Estimates for ideal, clean interfaces

Task: estimate the estimated r2SCAN+rVV10 result for hexagonal Mg(0001) on cubic BaSe(100) (remark: this method failed a lab check: work of separation).
Answer: work of interfacial separation 0.42 J/m²

Task: estimate the estimated r2SCAN+rVV10 result for tetragonal BiOI(001) on tetragonal Ca₂ZnN₂(001).
Answer: work of interfacial separation 0.41 J/m²

Task: estimate the estimated r2SCAN+rVV10 result for cubic Ta(111) on cubic CsAu(110) (remark: this method failed a lab check: work of separation).
Answer: work of interfacial separation 1.6 J/m²

Q: What does estimated r2SCAN+rVV10 give for Pnma SrRuO3(010) on Pca21 Bi2MoO6(110) (remark: this method failed a lab check: work of separation)?
A: The work of interfacial separation is 1.27 J/m².

Q: What does estimated r2SCAN+rVV10 give for Ibam V6Si5(011) on Aem2 Ta3S2(010)?
A: The work of interfacial separation is 1.35 J/m².

Q: What does estimated r2SCAN+rVV10 give for cubic Ir(111) on cubic Ge(100) (remark: this method failed a lab check: work of separation)?
A: The work of interfacial separation is 3.08 J/m².

Task: estimate the estimated r2SCAN+rVV10 result for Cmcm YGe(010) on P-3c1 Mg4Nb2O9(0001) (remark: this method failed a lab check: work of separation).
Answer: work of interfacial separation 1.28 J/m²

Q: What does estimated r2SCAN+rVV10 give for tetragonal FePd(001) on hexagonal Er(101̄0)?
A: The work of interfacial separation is 3.73 J/m².

Task: estimate the estimated r2SCAN+rVV10 result for cubic PdGa(100) on monoclinic ZrSe₃(001) (remark: this method failed a lab check: work of separation).
Answer: work of interfacial separation 0.75 J/m²

Q: What does estimated r2SCAN+rVV10 give for trigonal Ag₂F(011̄1) on tetragonal BaCu₂O₂(101) (remark: this method failed a lab check: work of separation)?
A: The work of interfacial separation is 0.93 J/m².

Task: estimate the estimated r2SCAN+rVV10 result for cubic Pt(100) on trigonal TiSe₂(0001).
Answer: work of interfacial separation 1.54 J/m²

Task: estimate the estimated r2SCAN+rVV10 result for cubic AgI(100) on rhombohedral RbIO₃(112̄0).
Answer: work of interfacial separation 0.32 J/m²